Estimates for ideal, clean interfaces

Q: What does ML-predicted r2SCAN+rVV10 give for the tetragonal TaNi2(001)/hexagonal SrP(10-10) interface (remark: this method failed a lab check: work of separation)?
A: The work of separation is 2.4 J/m².

Q: What does ML-predicted r2SCAN+rVV10 give for P63/mmc Mg(0001) on Pm-3m SrHg(110)?
A: The work of separation is 1.25 J/m².

Task: estimate the ML-predicted r2SCAN+rVV10 result for the cubic MgPd(110)/orthorhombic BaTiO3(100) interface (remark: this method failed a lab check: work of separation).
Answer: work of separation 1.34 J/m²

Task: estimate the ML-predicted r2SCAN+rVV10 result for the cubic CaS(100)/tetragonal Ba4As2O(001) interface.
Answer: work of separation 0.49 J/m²

Task: estimate the ML-predicted r2SCAN+rVV10 result for Im-3m Mo(100) on P42/mnm IrO2(100).
Answer: work of separation 4.85 J/m²

Task: estimate the ML-predicted r2SCAN+rVV10 result for the cubic Cu(100)/rhombohedral RbErO2(0001) interface (remark: this method failed a lab check: work of separation).
Answer: work of separation 0.39 J/m²

Q: What does ML-predicted r2SCAN+rVV10 give for the tetragonal Zr3Te(100)/cubic Mo3Ga(100) interface?
A: The work of separation is 3.84 J/m².

Q: What does ML-predicted r2SCAN+rVV10 give for the hexagonal Pt2Si3(0001)/trigonal SiTe2(0001) interface?
A: The work of separation is 1.84 J/m².

Task: estimate the ML-predicted r2SCAN+rVV10 result for Fe(110) on ZrO2(001) (tetragonal zirconia structure) (remark: this method failed a lab check: a work of adhesion's change between two substrates).
Answer: work of separation 1.82 J/m²

Task: estimate the ML-predicted r2SCAN+rVV10 result for the cubic Cr3Si(111)/hexagonal Pd2Si(0001) interface.
Answer: work of separation 4.92 J/m²

Q: What does ML-predicted r2SCAN+rVV10 give for the hexagonal Re(0001)/cubic RuAl(110) interface?
A: The work of separation is 5.33 J/m².

Task: estimate the ML-predicted r2SCAN+rVV10 result for Pm-3m SrHg(110) on Pnma SrNbO3(010).
Answer: work of separation 1.15 J/m²